Surrogate-model predictions

{"compound": "magnesium oxide (MgO)", "system": "Be(Mg)–Br(O) center", "method": "ML-estimated HSE", "remark": "shallow levels aren't counted", "(+3/+2) level relative to the valence band maximum [eV]": 0.17}
{"compound": "4H-silicon carbide", "system": "O(C)–Sc(Si) center", "method": "ML-estimated HSE", "remark": "shallow levels aren't counted", "(0/-1) level relative to the valence band maximum [eV]": 2.76}
{"compound": "monoclinic hafnium oxide", "system": "P(O)–Zr(Hf) center", "method": "surrogate HSE", "remark": "shallow levels aren't counted", "(+5/+3) level relative to the valence band maximum [eV]": 1.91}
{"compound": "tetragonal strontium titanate", "system": "C(Sr)–Ni(i) center", "method": "ML-predicted HSE", "remark": "shallow levels aren't counted", "(+3/+1) level relative to the valence band maximum [eV]": 2.16}
{"compound": "beta-Ga2O3", "space_group": "C2/m", "system": "Cl on O's site next to interstitial Ni", "method": "surrogate HSE", "remark": "shallow levels aren't counted", "(+2/+1) level relative to the valence band maximum [eV]": 2.81}
{"compound": "alpha-Al2O3", "space_group": "R-3c", "system": "interstitial Fe next to interstitial O", "method": "ML-HSE", "remark": "shallow levels aren't counted", "(+1/0) level relative to the valence band maximum [eV]": 3.51}
{"compound": "A-lanthanum oxide", "system": "N(O)–Sn(La) center", "method": "surrogate HSE", "remark": "shallow levels aren't counted", "(+3/0) level relative to the valence band maximum [eV]": 2.02}
{"compound": "α-quartz silica", "system": "Cd(Si)–Ga(Si) center", "method": "ML-HSE", "remark": "shallow levels aren't counted", "(-2/-3) level relative to the valence band maximum [eV]": 4.5}
{"compound": "monoclinic zirconia", "system": "As(O)–Cu(i) center", "method": "surrogate HSE", "remark": "shallow levels aren't counted", "(+5/+4) level relative to the valence band maximum [eV]": 1.65}
{"compound": "gallium nitride (GaN)", "system": "Be(i)–Ga(i) center", "method": "estimated HSE", "remark": "shallow levels aren't counted", "(+2/+1) level relative to the valence band maximum [eV]": 2.59}
{"compound": "zinc oxide (ZnO)", "system": "O(Zn)–N(i) center", "method": "ML-estimated HSE", "remark": "shallow levels aren't counted", "(+2/+1) level relative to the valence band maximum [eV]": 0.31}
{"compound": "rhombohedral lanthanum aluminate", "space_group": "R-3c, rhombohedral", "system": "Sr(Al)–C(i) center", "method": "surrogate HSE", "remark": "shallow levels aren't counted", "(0/-1) level relative to the valence band maximum [eV]": 3.17}
{"compound": "cassiterite (tin dioxide)", "system": "interstitial Li atom paired with an interstitial vanadium atom", "method": "ML-estimated HSE", "remark": "shallow levels aren't counted", "(+4/+3) level relative to the valence band maximum [eV]": 1.65}
{"compound": "silicon (Si)", "system": "substitutional Te atom paired with an interstitial vanadium atom", "method": "estimated HSE", "remark": "shallow levels aren't counted", "(+2/+1) level relative to the valence band maximum [eV]": 0.3}